Neural-network predictions for materials that may not exist (not calculations)

According to ML-DFT-r2SCAN, ordered CaMg₁.₅Zn₀.₅ [R3̄m] has an absorptive part of the interband relative permittivity at 1.5 eV of 13.6.

At the ML-r2SCAN+rVV10 level, Ba₂CoGaSb [P4/mmm] shows an absorptive part of the interband relative permittivity at 1.5 eV of 13.1.

According to ML-r2SCAN+rVV10, Na₄PbBi₃ [Pmma] has an absorptive part of the interband relative permittivity at 1.5 eV of 12.6.

According to ML-DFT-r2SCAN, Ni₄AlSi₃ [Cm] has an absorptive part of the interband relative permittivity at 1.5 eV of 18.3.

According to ML-DFT-r2SCAN, Nb₃Ir₂Mg [Cccm] has an absorptive part of the interband relative permittivity at 1.5 eV of 32.5.

At the ML-DFT-r2SCAN level, F3Ru3Al [P31m] shows an absorptive part of the interband relative permittivity at 1.5 eV of 12.3.

According to ML-DFT-r2SCAN, YRh₂Pd₃ [Cmcm] has an absorptive part of the interband relative permittivity at 1.5 eV of 29.7.

According to ML-DFT-r2SCAN, YCuRh [Imma] has an absorptive part of the interband relative permittivity at 1.5 eV of 29.1.

At the ML-DFT-r2SCAN level, Hf₃Ru₂Si₃ [Cmcm] shows an absorptive part of the interband relative permittivity at 1.5 eV of 21.8.

According to ML-r2SCAN+rVV10, Ca3La2ZrGaGe3B6 [P-3m1] has an absorptive part of the interband relative permittivity at 1.5 eV of 14.0.

According to ML-DFT-r2SCAN, Ti3Ga8Cu24Ge3 [C2/m] has an absorptive part of the interband relative permittivity at 1.5 eV of 34.3.

According to ML-DFT-r2SCAN, Mg₆Rh₅In [Immm] has an absorptive part of the interband relative permittivity at 1.5 eV of 27.0.